Approximate values: calculated results with some random noise added.

Within approximate r2SCAN, the migration energy (E$_{m}$) for three-dimensional transport for diffusion of the Co$_\text{Rh}$-V$_\text{Rh}$ complex in fcc elemental rhodium comes to about 1.14 eV.
The approximate r2SCAN result for the segregation energy relative to bulk germanium of GaAs on Ge(110) with Bi incorporated on Ge sites at the interface (1.46×10¹⁴ per cm²) is -0.01 eV.
Q: What is the approximate r2SCAN+rVV10 work of separation W$_{sep}$ for Pb$_{2}$ZrTiO$_{6}$(110) [perovskite (100)] covered by cubic GeTe(100)? A: 0.52 J m-2.
Approximate r2SCAN puts the interfacial segregation energy relative to bulk AlAs for P replacing As at the interface between AlAs and the GaAs(001) substrate (1.56×10¹⁴ per cm²) at 0.0 eV.
Question: For In on Sn's site next to In on Sn's site in rutile SnO2 (P42/mnm), what is the pairing energy (neutral defects, positive means attraction) in approximate HSE06? Answer: 0.04 eV.
For the valence band offset ΔE$_{v}$ (positive if lower in GaSe) for 1L-GaSe/1L-HfSSe (remark: this method failed a lab check: barrier for holes), the approximate r2SCAN+rVV10 with HSE06 band edges value is about -0.22 eV.
